Within ML-r2SCAN, LaY₂InO in No. 123 is found to have a plasma frequency of 3.7 eV. Within ML-r2SCAN, Ni3SnS4 in I-42m is found to have a plasma frequency of 1.5 eV. Within ML-r²SCAN, from the Fermi surface, La₃ScSn₂B₂₇ in No. 143 is found to have an average plasma frequency of 2.9 eV. CaPd₄Ga₈ in No. 139 was studied in ML-r2SCAN, where its plasma frequency equals 4.8 eV.